Estimates, from a fitted model

For each compound: ML-estimated hardness [HV]; ML-estimated Young's modulus [gigapascals]
BeCo2Se4, 410 100
RbRh2, 220 69
Hf1.32Ti3.68Si3, 1400 250
V0.89Os0.08Rh0.015Ir0.015As2, 771 210
PdAsPt, 320 78
Cs0.06Ag0.94Cl, 14 20
YMnPO, 532 100
Ta0.99Re0.01, 120 180
Tm5As7, 510 120
Mn2.15Ir5B1.75P0.25, 766 270
Re0.33Mo0.67 [P42/mnm, #136], 784 320
Cr2SnC, 260 160
Si1.93Ni0.832Pd0.208, 1000 150
RbPt3O, 380 110
YAl2.86Si0.14 [P63/mmc], 490 130
ZrSrBi4Se9, 140 51